VBO4 (P2/c) was studied in ML-r2SCAN+U and HSE06, where its ΣI_IR equals 8749 km/mol. Within ML-r2SCAN and HSE06, Yb2ScInO6 (P21/c) is found to have a ΣI_IR of 8250 km/mol. Within ML-DFT (r2SCAN), DyLaO3 (Pnma) is found to have a ΣI_IR of 4689 km/mol. Within ML-DFT (r2SCAN), Sr6HoSc(AlO3)6 (R-3) is found to have a ΣI_IR of 22452 km/mol.